# A fitted model's guesses (not simulated directly)

Compound  Symmetry  Theory  DOS at the Fermi level (SOC included) [per eV per atom]
MgPt<sub>2</sub>Pd<sub>2</sub>Ir<sub>2</sub>  R-3m, No. 166  ML-r2SCAN meta-GGA  1.0